Estimates, from a fitted model

# ML-estimated mean atomic volume [Å³]; ML-estimated modulus of elasticity [GPa]; ML-estimated thermal expansion coefficient α [10⁻⁶ K⁻¹]
Se6IrH3 is 19.62, 30, 20.9
SrIn is 33.9, 40, 20.8
Sr3Ta6Se4O26 is 14.78, 110, 8.7
SrSi2H6O8 is 9.86, 67, 16.2
H5I10NO3 is 26.3, 14, 33.0
KAl(SnO3)(OH)2 is 11.41, 100, 12.6
Co2As5F21 is 14.84, 25, 25.7
KBa3FeAu6F28 is 16.16, 25, 23.3